{"formula": "C7H7N3O3", "sg": "Pmn2_1", "xc": "ML-HSE06 hybrid DFT", "estimated VBM–CBM gap [eV]": 3.31}